Estimates for ideal, clean interfaces

## Fm-3m HoTe(100) on Fm-3m PbS(100)
ML-estimated r2SCAN+rVV10 results
remark: this method failed a lab check: work of separation
work of separation: 1.03 J/m²

## film of P6/mmm ZrB$_2$(0001) on Fm-3m Co(111)
ML-estimated r2SCAN+rVV10 results
work of separation: 5.03 J/m²